Q: What does ML-r2SCAN give for Si28B4C31 in P-43m (temperature: 300)?
A: The isotopically pure average lattice thermal conductivity at 300 K (r2SCAN, BTE) is 279 W m⁻¹ K⁻¹.

Task: estimate the ML-r2SCAN result for ScW2N5 in Cmcm (temperature: 300).
Answer: isotopically pure average lattice thermal conductivity at 300 K (r2SCAN, BTE) 12.0 W m⁻¹ K⁻¹

Task: estimate the ML-r2SCAN result for AgAsOF4 in P21/c (at 300 K).
Answer: lattice thermal conductivity without isotope scattering 0.72 W m⁻¹ K⁻¹

Q: What does ML-r2SCAN+rVV10 give for Li2MgPt3Cl4F12 in P21?
A: The isotopically pure average lattice thermal conductivity at 300 K (r2SCAN, BTE) is 1.81 W m⁻¹ K⁻¹.

Task: estimate the ML-r2SCAN result for Sc(H2PO4)3 in P212121 (temperature: 300).
Answer: isotopically pure average lattice thermal conductivity at 300 K (r2SCAN, BTE) 1.31 W m⁻¹ K⁻¹

Task: estimate the ML-r2SCAN result for Hg2MgP3 in Cmc21.
Answer: isotopically pure average lattice thermal conductivity at 300 K (r2SCAN, BTE) 1.08 W m⁻¹ K⁻¹

Task: estimate the ML-r2SCAN result for Ga2SiGeS16 in C2/c (temperature: 300).
Answer: isotopically pure average lattice thermal conductivity at 300 K (r2SCAN, BTE) 0.98 W m⁻¹ K⁻¹

Task: estimate the ML-r2SCAN result for RbNaNbOF5 in Pna21 (at 300 K).
Answer: lattice thermal conductivity without isotope scattering 0.78 W m⁻¹ K⁻¹

Task: estimate the ML-r2SCAN+rVV10 result for La2AgSbS5 in P21/m (at 300 K).
Answer: lattice thermal conductivity without isotope scattering 0.93 W m⁻¹ K⁻¹

Task: estimate the ML-r2SCAN result for Rb3Ta(O2)4 in I-42m (at 300 K).
Answer: lattice thermal conductivity without isotope scattering 0.80 W m⁻¹ K⁻¹

Q: What does ML-r2SCAN give for LaInO3 in R-3c?
A: The isotopically pure average lattice thermal conductivity at 300 K (r2SCAN, BTE) is 2.57 W m⁻¹ K⁻¹.

Q: What does ML-r2SCAN+rVV10 give for NaCu2AsS4 in Imm2?
A: The isotopically pure average lattice thermal conductivity at 300 K (r2SCAN, BTE) is 1.10 W m⁻¹ K⁻¹.

Task: estimate the ML-r2SCAN+U result for LaY3Cr4O12 in Pm (at 300 K).
Answer: lattice thermal conductivity without isotope scattering 7.8 W m⁻¹ K⁻¹

Q: What does ML-r2SCAN give for SnC in F-43m (at 300 K)?
A: The lattice thermal conductivity without isotope scattering is 189 W m⁻¹ K⁻¹.

Task: estimate the ML-r2SCAN+rVV10 result for Cs2AgSb in Cmcm.
Answer: isotopically pure average lattice thermal conductivity at 300 K (r2SCAN, BTE) 0.63 W m⁻¹ K⁻¹

Task: estimate the ML-r2SCAN+rVV10 result for ZnBe4S5 in I-4 (temperature: 300).
Answer: isotopically pure average lattice thermal conductivity at 300 K (r2SCAN, BTE) 33 W m⁻¹ K⁻¹

Task: estimate the ML-r2SCAN result for BaSrPbSi2O7 in P21 (at 300 K).
Answer: lattice thermal conductivity without isotope scattering 1.29 W m⁻¹ K⁻¹

Q: What does ML-r2SCAN give for MgCd2Te3 in Cc (temperature: 300)?
A: The isotopically pure average lattice thermal conductivity at 300 K (r2SCAN, BTE) is 4.0 W m⁻¹ K⁻¹.

Task: estimate the ML-r2SCAN+rVV10 result for PbGeO4 in I-4.
Answer: isotopically pure average lattice thermal conductivity at 300 K (r2SCAN, BTE) 2.81 W m⁻¹ K⁻¹

Task: estimate the ML-r2SCAN result for Fr3WH7 in Fmm2 (at 300 K).
Answer: lattice thermal conductivity without isotope scattering 1.35 W m⁻¹ K⁻¹

Task: estimate the ML-r2SCAN result for Cs3KHf2GeO8 in P21/c (temperature: 300).
Answer: isotopically pure average lattice thermal conductivity at 300 K (r2SCAN, BTE) 0.75 W m⁻¹ K⁻¹

Task: estimate the ML-r2SCAN result for AlRhF6 in R-3 (at 300 K).
Answer: lattice thermal conductivity without isotope scattering 20.7 W m⁻¹ K⁻¹

Q: What does ML-r2SCAN give for AgCd2AlS4 in Pmn21?
A: The isotopically pure average lattice thermal conductivity at 300 K (r2SCAN, BTE) is 1.86 W m⁻¹ K⁻¹.

Q: What does ML-r2SCAN give for Ba3Zn5Cu18Ge6O32 in P2/m (temperature: 300)?
A: The isotopically pure average lattice thermal conductivity at 300 K (r2SCAN, BTE) is 2.69 W m⁻¹ K⁻¹.

Q: What does ML-r2SCAN+U give for Na2Si(SeO4)2·2H2O in P-1 (at 300 K)?
A: The lattice thermal conductivity without isotope scattering is 2.00 W m⁻¹ K⁻¹.

Q: What does ML-r2SCAN give for SrCa7Mg4O12 in P-1 (temperature: 300)?
A: The isotopically pure average lattice thermal conductivity at 300 K (r2SCAN, BTE) is 4.9 W m⁻¹ K⁻¹.

Q: What does ML-r2SCAN give for K5Dy5Mo4S6O40 in Pnna (at 300 K)?
A: The lattice thermal conductivity without isotope scattering is 0.80 W m⁻¹ K⁻¹.

Task: estimate the ML-r2SCAN+U result for Sr2NiMoO6 in I4/m (at 300 K).
Answer: lattice thermal conductivity without isotope scattering 2.53 W m⁻¹ K⁻¹

Q: What does ML-r2SCAN give for RaGa4O7 in C2/c (temperature: 300)?
A: The isotopically pure average lattice thermal conductivity at 300 K (r2SCAN, BTE) is 4.2 W m⁻¹ K⁻¹.

Task: estimate the ML-r2SCAN result for AuSi2AlS4 in I-42m (at 300 K).
Answer: lattice thermal conductivity without isotope scattering 1.84 W m⁻¹ K⁻¹

Task: estimate the ML-r2SCAN result for Rb4Be3O5 in C2/c (at 300 K).
Answer: lattice thermal conductivity without isotope scattering 1.06 W m⁻¹ K⁻¹

Task: estimate the ML-r2SCAN+rVV10 result for Cs2KLa3YGaP6 in Ibam (at 300 K).
Answer: lattice thermal conductivity without isotope scattering 1.49 W m⁻¹ K⁻¹